| Compound | Theory | Remark | Work of separation [J/m²] |
|---|---|---|---|
| BL TaTe₂ | ML-r2SCAN+rVV10 | this method failed a lab check | 0.413 |